# Properties predicted by machine learning (not simulated directly)

ML-r²SCAN+rVV10 run on glassy Ge32Se56S12 (remark: a learned potential made the glass) finished: Young's modulus of elasticity = 15.1 GPa
ML-r²SCAN+rVV10 run on amorphous Si26Sn11Se63 (remark: a learned potential made the glass) finished: Young's modulus of elasticity = 15.7 GPa
ML-r²SCAN+rVV10 run on glassy La0.81Al0.19O1.054N0.297 (remark: a learned potential made the glass) finished: Young's modulus of elasticity = 79 GPa
ML-r²SCAN+rVV10 run on glassy Ge36Sb26Se16S22 (remark: a learned potential made the glass) finished: Young's modulus of elasticity = 33.1 GPa
ML-r²SCAN+rVV10 run on glassy Al34Ni29N15H22 (2.204 g/cm3) (remark: a learned potential made the glass) finished: Young's modulus of elasticity = 142 GPa
ML-r²SCAN+rVV10 run on glassy Ag3Ge15Te6Se76 (remark: a learned potential made the glass) finished: Young's modulus of elasticity = 15.2 GPa
ML-r²SCAN+rVV10 run on glassy Zr0.38Al0.35Hf0.27O1.691N0.089 (remark: a learned potential made the glass) finished: Young's modulus of elasticity = 148 GPa
ML-r²SCAN+rVV10 run on glassy Ge27Te35Se11S27 (remark: a learned potential made the glass) finished: Young's modulus of elasticity = 18.2 GPa
ML-r²SCAN+rVV10 run on glassy (Al2O3)0.76(Li2O)0.24 (remark: a learned potential made the glass) finished: Young's modulus of elasticity = 131 GPa
ML-r²SCAN+rVV10 run on glassy (SiO2)0.452(Ta2O5)0.161(HfO2)0.258(La2O3)0.129 (remark: a learned potential made the glass) finished: Young's modulus of elasticity = 83 GPa
ML-r²SCAN+rVV10 run on glassy Ge11Si8Te68Se13 (remark: a learned potential made the glass) finished: Young's modulus of elasticity = 17.8 GPa
ML-r²SCAN+rVV10 run on glassy Sn0.97La0.03O1.208N0.518 (remark: a learned potential made the glass) finished: Young's modulus of elasticity = 113 GPa
ML-r²SCAN+rVV10 run on glassy (HfO2)0.788(Al2O3)0.133(Ta2O5)0.079 (remark: a learned potential made the glass) finished: Young's modulus of elasticity = 146 GPa
ML-r²SCAN+rVV10 run on amorphous Nb74B26 oxide (remark: a learned potential made the glass) finished: Young's modulus of elasticity = 60 GPa
ML-r²SCAN+rVV10 run on amorphous Nb74S18Ga8 oxide (remark: a learned potential made the glass) finished: Young's modulus of elasticity = 58 GPa
ML-r²SCAN+rVV10 run on glassy (SiO2)0.684(CaO)0.28(B2O3)0.036 (remark: a learned potential made the glass) finished: Young's modulus of elasticity = 63 GPa
ML-r²SCAN+rVV10 run on amorphous Pt78In15Te7 oxide (remark: a learned potential made the glass) finished: Young's modulus of elasticity = 79 GPa
ML-r²SCAN+rVV10 run on glassy (Nb2O5)0.71(Ta2O5)0.29 (remark: a learned potential made the glass) finished: Young's modulus of elasticity = 70 GPa
ML-r²SCAN+rVV10 run on glassy Si0.46Al0.35Ca0.19O0.654N0.654 (remark: a learned potential made the glass) finished: Young's modulus of elasticity = 147 GPa
ML-r²SCAN+rVV10 run on glassy (ZnO)0.524(In2O3)0.22(SiO2)0.256 (remark: a learned potential made the glass) finished: Young's modulus of elasticity = 93 GPa
ML-r²SCAN+rVV10 run on glassy Si0.43Al0.35Ta0.12B0.1O0.393N0.962 (remark: a learned potential made the glass) finished: Young's modulus of elasticity = 190 GPa
ML-r²SCAN+rVV10 run on glassy (HfO2)0.857(ZrO2)0.122(Ta2O5)0.02 (remark: a learned potential made the glass) finished: Young's modulus of elasticity = 149 GPa
ML-r²SCAN+rVV10 run on glassy Si11H89 (at.%, 2.632 g/cm3) (remark: a learned potential made the glass) finished: Young's modulus of elasticity = 246 GPa
ML-r²SCAN+rVV10 run on amorphous As40Si39Ga21 oxide (remark: a learned potential made the glass) finished: Young's modulus of elasticity = 54 GPa